Machine-learning estimates, not calculations

At the ML-r2SCAN+rVV10 level, a film of zirconium(0001) on potassium chloride (001) (remark: this method failed a lab check: a work of adhesion's change between two substrates) shows a W_sep of 0.6 J m⁻². At the ML-r2SCAN+rVV10 level, ZrMo2(110) on top of ruthenium(10-11) shows a W_sep of 5.42 J m⁻². According to ML-r2SCAN+rVV10, a film of ruthenium(0001) on B-terminated magnesium diboride (0001) (remark: this method has passed no lab check, and failed one on pairs that react) has a W_sep of 5.67 J m⁻². According to ML-r2SCAN+rVV10, Ni3Sn4(100) on top of thallium(I) oxide (0001) (remark: this method failed a lab check: work of separation) has a W_sep of 1.09 J m⁻².